Estimated by a model fitted to DFT

ZrO2, vacancy-assisted N on O sites (with V_O) in the +3 charge state, monoclinic | ML-predicted HSE06 | rate-limiting migration barrier 1.89 eV
BAs in F-43m, +1 state of Cu_B–V_B pair, zinc-blende | ML-predicted HSE06 | migration barrier 2.95 eV
GaN in P63mc, I_i in the +1 charge state, wurtzite | surrogate r2SCAN | migration energy 1.14 eV
CdTe in F-43m, interstitial Ti diffusion, zinc-blende, charge +4 | estimated r2SCAN | hopping barrier for long-range diffusion 1.26 eV
Cu in Fm-3m, Cr_Cu with a neighbouring V_Cu, fcc | ML-r2SCAN | migration energy 0.76 eV
Al2O3, I_O + V_O complex carrying total charge +1, corundum | surrogate r2SCAN | kinetic barrier to long-range diffusion 4.75 eV
germanium, Ru_i with charge +1 | ML-estimated r2SCAN | long-range migration barrier 0.65 eV
C in Fd-3m, Br_C–V_C pair [-1], diamond-cubic | ML-estimated HSE06 | migration barrier 9.16 eV
AlAs, I substituting As and migrating via a As vacancy in charge state -3, zinc-blende | ML-estimated r2SCAN | migration energy 3.21 eV
ZnS, +2 state of Zr on interstitial sites, zinc-blende | ML-estimated r2SCAN | hopping barrier for long-range diffusion 1.38 eV
ZrSiO4, mobile interstitial S [-2], zircon-type | ML-r2SCAN | rate-limiting migration barrier 0.46 eV
Sc2O3, interstitial As atoms [-1], bixbyite | estimated HSE06 | energy barrier for diffusion (excluding formation) 1.26 eV
Ga2O3 in C2/m, interstitially diffusing N with charge -1, β-phase | ML-r2SCAN | rate-limiting migration barrier 1.34 eV
SiGe in F-43m, Al(i) in charge state +3, ordered zinc-blende | estimated r2SCAN | rate-limiting migration barrier 0.92 eV
silicon, +3 state of B atom at an interstitial site | estimated r2SCAN | migration barrier 0.56 eV
HfZrO4, Ag in interstitial configuration in the 0 charge state, ordered ferroelectric | ML-HSE06 | migration energy 1.14 eV
SnO2 in P42/mnm, interstitially diffusing Si [+2], rutile | ML-predicted HSE06 | migration barrier 1.18 eV
SiC in F-43m, O migration by the vacancy mechanism, 3C, on Si's site, paired with a vacancy of Si, charge -2 | surrogate r2SCAN | diffusion barrier 5.98 eV
GaAs in F-43m, mobile interstitial W carrying total charge +3, zinc-blende | ML-estimated HSE06 | energy barrier for diffusion (excluding formation) 1.68 eV
La2O3, O-site P with an adjacent O vacancy [-1], hexagonal | ML-HSE06 | diffusion barrier 2.09 eV
BeO, Ti_i in the +2 charge state, wurtzite | ML-predicted HSE06 | kinetic barrier to long-range diffusion 1.53 eV
HfO2 in Pca21, interstitially diffusing Pd, q = 0, polar orthorhombic | surrogate HSE06 | activation energy for migration 1.4 eV
Al in Fm-3m, Cd(Al) diffusing via V(Al), fcc | estimated r2SCAN | migration barrier 0.78 eV
Y3Al5O12 in Ia-3d, As migration by the interstitial mechanism, garnet, charge -1 | estimated HSE06 | energy barrier for diffusion (excluding formation) 0.73 eV
ZnSe in F-43m, Ta on the Zn site paired with a Zn vacancy, q = -2, zinc-blende | surrogate r2SCAN | kinetic barrier to long-range diffusion 1.6 eV
Ru in P63/mmc, strontium hopping via vacancies, hcp, on Ru's site, paired with a vacancy of Ru | surrogate r2SCAN | long-range migration barrier 2.8 eV
In2O3, mobile interstitial Ti in the +2 charge state, bixbyite | surrogate r2SCAN | activation energy for migration 1.46 eV
InP, Ru(i)(+4), zinc-blende | surrogate r2SCAN | migration enthalpy 1.82 eV
GeO2 in P42/mnm, Al migration by the interstitial mechanism, rutile, charge +1 | ML-predicted HSE06 | rate-limiting migration barrier 1.3 eV
GaSb in F-43m, Ge migration by the interstitial mechanism, zinc-blende, charge +2 | estimated r2SCAN | energy barrier for diffusion (excluding formation) 1.07 eV
WC-type TaN, Sb_Ta-V_Ta pair | ML-r2SCAN | migration barrier 3.57 eV
C54 TiSi2, Pd_Si–V_Si pair | ML-r2SCAN | migration barrier 1.22 eV